Estimated by a model fitted to DFT

Calculations on a Nb–N defect pair (Nb(Hf)–N(i)) in HfSiO4 (space group I4_1/amd) with ML-HSE yield a complex binding energy for neutral defects (positive means attraction) of 1.92 eV.
Calculations on Hf on Ca's site next to interstitial H in CaF2 (space group Fm-3m) with ML-predicted HSE (remark: shallow levels aren't counted) yield a (3+/+) charge transition level above the VBM of 4.57 eV.
With surrogate r²SCAN, we obtain for migration of the Ta interstitial in 3C-SiC (space group F-43m) (triply positive) a migration barrier of 2.14 eV.
With ML-HSE, we obtain for Cd on Ga's site next to Si on P's site in zinc-blende GaP (space group F-43m) a complex binding energy for Cd(Ga)′ + Si(P)′ + 2 h⁺ → (Cd(Ga)–Si(P))^{×} (positive means attraction) of 0.2 eV.
With surrogate HSE, we obtain for a Sn–Ta defect pair (SnZr–TaZr) in monoclinic ZrO2 a complex binding energy for Sn(Zr)^{×} + Ta(Zr)^{•} → (Sn(Zr)–Ta(Zr))^{•} (positive means attraction) of 0.09 eV.
With ML-estimated HSE, we obtain for a Mg–Re defect pair (MgB–ReB) in h-BN a complex binding energy for Mg(B)′ + Re(B)^{×} → (Mg(B)–Re(B))′ (positive means attraction) of 0.92 eV.
With ML-predicted r²SCAN, we obtain for migration of the Br interstitial in zinc-blende ZnTe (space group F-43m) (triply positive) a migration barrier of 1.02 eV.
Calculations on a C–H defect pair (C(Se)–H(i)) in 2H-WSe2 with ML-estimated HSE yield a complex binding energy for C(Se)′ + H(i)^{×} → (C(Se)–H(i))′ (positive means attraction) of 2.91 eV.
With surrogate HSE, we obtain for a C–Fe defect pair (CSi–FeSi) in alpha-quartz SiO2 (space group P3_221) a complex binding energy for EF at the CBM (positive means attraction) of 0.33 eV.
Calculations on a La–O defect pair (La(Hf)–O(i)) in m-HfO2 with ML-estimated HSE yield a complex binding energy for Fermi level at the host's own trapped hole's level (positive means attraction) of 0.62 eV.
Calculations on an Al–Ga defect pair (AlLa–GaO) in hexagonal La2O3 (space group P-3m1) with ML-HSE (remark: shallow levels aren't counted) yield a (2-/3-) charge transition level above the VBM of 4.72 eV.
With ML-HSE, we obtain for a H–Ni defect pair (H(i)–Ni(i)) in wurtzite ZnO (space group P6_3mc) a complex binding energy for H(i)^{•} + Ni(i)^{•} → (H(i)–Ni(i))^{••} (positive means attraction) of -0.42 eV.
With ML-predicted HSE, we obtain for a Re–K defect pair (Re(Si)–K(i)) in sinoite (Si2N2O) (remark: shallow levels aren't counted) a (-/2-) charge transition level above the VBM of 5.48 eV.
With ML-predicted HSE, we obtain for migration of the Al interstitial in tetragonal SrTiO3 (space group I4/mcm) (singly positive) a migration barrier of 1.19 eV.
Calculations on Si on O's site next to Sn on Y's site in cubic Y2O3 (space group Ia-3) with estimated HSE (remark: shallow levels aren't counted) yield a (+/0) charge transition level above the VBM of 3.23 eV.
Calculations on a K–K defect pair (K(Mg)–K(i)) in MgO (space group Fm-3m) with ML-predicted HSE yield a complex binding energy for neutral defects (positive means attraction) of 6.35 eV.
With ML-estimated HSE, we obtain for Cu on Al's site next to Hf on Al's site in α-Al2O3 (space group R-3c) (remark: shallow levels aren't counted) a (2+/+) charge transition level above the VBM of 0.14 eV.
With estimated HSE, we obtain for an As–O defect pair (AsSi–OSi) in zinc-blende SiGe (an ordered alloy) (remark: shallow levels aren't counted) an acceptor ionization energy (0/-) of 0.75 eV.
With ML-r²SCAN, we obtain for migration of the Mo interstitial in cuprite Cu2O (space group Pn-3m) (singly positive) a migration barrier of 0.78 eV.
With ML-estimated HSE, we obtain for a F–Fe defect pair (F(O)–Fe(i)) in monoclinic Ga2O3 (remark: shallow levels aren't counted) a (2+/+) charge transition level above the VBM of 3.19 eV.
Calculations on a Fe–H defect pair (Fe(Al)–H(i)) in wurtzite AlN with ML-predicted HSE yield a complex binding energy for neutral defects (positive means attraction) of 2.35 eV.
Calculations on an Ag–N defect pair (Ag(Si)–N(i)) in Si-I with ML-estimated HSE (remark: shallow levels aren't counted) yield a (+/0) charge transition level above the VBM of 0.21 eV.
With ML-HSE, we obtain for a Si–Sr defect pair (SiC–SrC) in diamond (C) a complex binding energy for EF at the CBM (positive means attraction) of -1.18 eV.
Calculations on Al on In's site next to interstitial Mn in zinc-blende InP (space group F-43m) with ML-HSE yield a complex binding energy for Al(In)^{×} + Mn(i)^{•} → (Al(In)–Mn(i))^{•} (positive means attraction) of 0.16 eV.
Calculations on B on Ga's site next to Mo on Ga's site in zinc-blende GaAs (space group F-43m) with estimated HSE (remark: shallow levels aren't counted) yield a donor ionization energy (+/0) of 0.61 eV.
With ML-HSE, we obtain for a Si–Cl defect pair (Si(Be)–Cl(i)) in wurtzite BeO (space group P6_3mc) a complex binding energy for EF at midgap (positive means attraction) of 1.1 eV.
Calculations on a Mg–H defect pair (Mg(In)–H(i)) in CuAu-I ordered InGaAs2 (space group P-4m2) (an ordered alloy) with estimated HSE yield a complex binding energy for EF at midgap (positive means attraction) of 0.54 eV.
Calculations on a Cu–N defect pair (Cu(i)–N(i)) in wurtzite GaN with ML-HSE (remark: shallow levels aren't counted) yield a (2+/+) charge transition level above the VBM of 1.1 eV.
With ML-HSE, we obtain for an Al–P defect pair (AlZn–PO) in InGaZnO4 (space group P2/m) (an ordered alloy) (remark: shallow levels aren't counted) a (4+/2+) charge transition level above the VBM of 0.95 eV.
Calculations on a N–Li defect pair (N(O)–Li(i)) in c-In2O3 with ML-HSE (remark: shallow levels aren't counted) yield a (3+/2+) charge transition level below the CBM of 1.47 eV.
With ML-predicted HSE, we obtain for the complex formed by a Sn dopant on an Al site and a Br dopant on an As site in aluminium arsenide (remark: shallow levels aren't counted) a (3+/2+) charge transition level above the VBM of 0.75 eV.
With ML-HSE, we obtain for N on O's site next to Ti on La's site in rhombohedral LaAlO3 (space group R-3c) a complex binding energy for N(O)^{••••} + Ti(La)^{•} → (N(O)–Ti(La))^{•••••} (positive means attraction) of 0.62 eV.